Surrogate-model predictions for known or invented materials:

[ML-r²SCAN] Be2SeTe [I-42d]: hole density-of-states effective mass = 1.20 m₀
[ML-r2SCAN+rVV10] Cl8CsH2P [C2/m]: hole density-of-states effective mass = 5.9 m₀
[ML-r²SCAN] La7VO7Se5 [Cmcm]: hole density-of-states effective mass = 9.6 m₀
[ML-r2SCAN+rVV10] F3H5K8 [R-3m]: hole density-of-states effective mass = 10.0 m₀
[ML-r2SCAN+rVV10] AgBr8CdMnRb3 [P-3m1]: hole density-of-states effective mass = 2.48 m₀
[ML-r2SCAN+rVV10] BaSr3Mn2Fe6S12 [P-3m1]: hole density-of-states effective mass = 6.7 m₀
[ML-r2SCAN+rVV10] Br2HgINa [P2_1]: hole density-of-states effective mass = 3.65 m₀
[ML-r2SCAN+rVV10] C12H9ClN2O4 [P-1]: hole density-of-states effective mass = 7.7 m₀
[ML-r²SCAN] C9H11ClN6O2 [P2_1]: hole density-of-states effective mass = 8.9 m₀
[ML-r²SCAN] CuHf2K2O6 [F-43m]: hole density-of-states effective mass = 7.5 m₀
[ML-r2SCAN+rVV10] Br4I2Rb2Ti [I4/mmm]: hole density-of-states effective mass = 2.80 m₀
[ML-r2SCAN+rVV10] BiCdIO2 [P2_1/m]: hole density-of-states effective mass = 3.00 m₀
[ML-r²SCAN] MgMn12Ni3O16 [P6_3/mmc]: hole density-of-states effective mass = 5.9 m₀
[ML-r2SCAN+rVV10] As2B12H18Na2 [P-3m1]: hole density-of-states effective mass = 7.7 m₀
[ML-r²SCAN] ClMoO4Tm [C2/m]: hole density-of-states effective mass = 5.3 m₀
[ML-r²SCAN] CdGa2SnO6 [R3]: hole density-of-states effective mass = 12.2 m₀
[ML-r2SCAN+rVV10] Ca3TeSe2 [Immm]: hole density-of-states effective mass = 0.83 m₀
[ML-r²SCAN] Ba2GeO4 [P2_1/c]: hole density-of-states effective mass = 9.0 m₀
[ML-r²SCAN] BrH5Sr3 [Cmcm]: hole density-of-states effective mass = 0.91 m₀
[ML-r2SCAN+U] Li18O36Ta17Tc [P3m1]: hole density-of-states effective mass = 2.57 m₀
[ML-r²SCAN] F6In2Zr [P-3m1]: hole density-of-states effective mass = 1.81 m₀
[ML-r2SCAN+U] Fr2LiCeBr6 [Fm-3m]: hole density-of-states effective mass = 25.4 m₀
[ML-r²SCAN] BaGeIrPb2O8 [P-31c]: hole density-of-states effective mass = 3.64 m₀
[ML-r2SCAN+rVV10] N14H12I2Te2 [C2/c]: hole density-of-states effective mass = 4.6 m₀
[ML-r²SCAN] CsK2RhS2 [I4/mmm]: hole density-of-states effective mass = 8.8 m₀
[ML-r²SCAN] Ca2O6OsY [P2_1/c]: hole density-of-states effective mass = 3.87 m₀
[ML-r2SCAN+rVV10] CaH4Se3 [Pmc2_1]: hole density-of-states effective mass = 2.96 m₀
[ML-r2SCAN+rVV10] Cl6K2LiTl3 [C2/m]: hole density-of-states effective mass = 2.38 m₀
[ML-r2SCAN+rVV10] SnGa2Te4 [I-4]: hole density-of-states effective mass = 1.58 m₀
[ML-r²SCAN] InMgS4Y [Imma]: hole density-of-states effective mass = 2.33 m₀
[ML-r2SCAN+rVV10] H2NaSe2Si [P-1]: hole density-of-states effective mass = 3.02 m₀
[ML-r2SCAN+rVV10] BaI8Pb3 [R-3m]: hole density-of-states effective mass = 2.24 m₀